Predictions of a model fitted to DFT for real and hypothetical materials (not calculations).

We ran ML-r²SCAN+rVV10 on La2CuAuP2 [P-6m2] and found that its E_form is -1.2 eV atom⁻¹.

We ran ML-r²SCAN+rVV10 with HSE06 band edges on a film of tetragonal MoSi2(001) on hexagonal WSe2(0001) (remark: this method failed a lab check) and found that its n-type Schottky barrier is 0.7 eV.

When amorphous magnesium titanium tin oxide (Mg0.49Ti0.31Sn0.2O1.51) is calculated with ML-r²SCAN+rVV10 (remark: a learned potential made the glass), the formation energy E_f is -2.8 eV atom⁻¹.

We ran an ML model of a dielectric-dependent hybrid+SOC on the BaHf0.75Ti0.25O3/Ba0.5Sr0.5GeO3 interface, coherently strained to (001)-oriented CaZrO3 (remark: this method failed a lab check) and found that its VBO (BaHf0.75Ti0.25O3 relative to Ba0.5Sr0.5GeO3) is -0.5 eV.

When the KTa0.75Nb0.25O3/SrHfO3 interface, coherently strained to (001)-oriented PbSnO3 is calculated with an ML model of a dielectric-dependent hybrid+SOC (remark: this method failed a lab check), the VBO (KTa0.75Nb0.25O3 relative to SrHfO3) is 0.5 eV.

When Cs2ZnBr4 [Pnma] is calculated with ML-r²SCAN+rVV10 (remark: without LO-TO splitting), the maximum zone-center phonon frequency (no LO-TO splitting) is 228 1/cm.

When amorphous Y-doped Bi2O3 (17 cation % Y) is calculated with ML-r²SCAN+rVV10 (remark: a learned potential made the glass), the formation energy E_f is -1.7 eV atom⁻¹.

When Ni-Al-Nb-W metallic glass (18 at.% Al, 7 at.% Nb and 5 at.% W, balance Ni) is calculated with ML-r²SCAN (remark: a learned potential made the glass; the modulus is about 15% above a fully relaxed glass's), the Young's modulus (Y) is 136 GPa.